Compound  Symmetry  Theory  Result
MgIn₅Ga₂  I4/mmm  ML-r²SCAN  elastic constant C44 5.2 GPa
PdZr5Mo12O48  P-3  ML-r²SCAN+rVV10  electron effective mass mn* (density of states) 7.5 m0
Ag₅Pt₆Ga  Cmmm  ML-r²SCAN  electrical resistivity times electron MFP 10.9 ×10⁻¹⁶ Ω m²
PuF₃  R3̄  ML-r²SCAN+U  theoretical density 8.58 g cm⁻³